Within ML-DFT (r2SCAN), the (101) facet of Ba3CsO2 (space group P21/m) is found to have a workfunction of 2.06 eV.
Within ML-DFT (r2SCAN), the (01-15) facet of AlMg16La2 (space group R3m) is found to have a workfunction of 3.59 eV.